Learned estimates of DFT results

crystal, symmetry, system, method, remark, result
potassium rhodium uranium sulfide KRhU2S4, "Cmcm, No. 63", -, ML-r²SCAN, -, bulk modulus B0 57 GPa
MgZn4InAlO8, Pm, -, ML-r²SCAN, -, shear modulus G 50 GPa
a-Zn28.3La12.3In5O54.3, -, -, ML-r2SCAN+rVV10, a learned potential made the glass, formation energy -2.20 eV per atom
BiAsO4 (bismuth(III) arsenate), "P21/c, No. 14", "point defect Se_As, in the growth that favours it most", ML-r2SCAN with HSE06 band edges, further charges may be stable, formation energy ΔEf with the Fermi level at the center of the bandgap 0.46 eV
zinc vanadium oxide ZnV2O4, "Pnma, No. 62", -, ML-r2SCAN+U, -, hole mass 6.5 m₀
"amorphous cobalt-iron-tungsten-niobium alloy (48 at.% Co, 34 at.% Fe, 11 at.% W and 7 at.% Nb)", -, -, ML-r²SCAN, a learned potential made the glass, formation energy 0.16 eV per atom
largely disordered CrW/HfO2 stack, -, -, ML-r²SCAN, a learned potential made the glass; this method failed a lab check, EWF 3.96 eV
Ca-Mg-Ga compound CaMg4Ga2, "P42/mnm, No. 136", (201)-oriented surface, ML-r²SCAN, -, WF 3.62 eV
HfZn2Cl8, I-42m, -, ML-r²SCAN, -, formation energy from the elements -1.70 eV per atom
strontium phosphide SrP, "C2/m, No. 12", at 300 K, ML-r²SCAN, -, phonon thermal conductivity of the isotopically pure crystal 3.6 W/(m K)
Cs4Li4O2Ga2Se5S3, "P2, No. 3", -, ML-DD-RSH-CAM with spin-orbit coupling, -, predicted band-gap energy 3.65 eV
C10H10Br6N2O2Hf, "P-1, No. 2", -, ML-HSE06, -, predicted band-gap energy 3.63 eV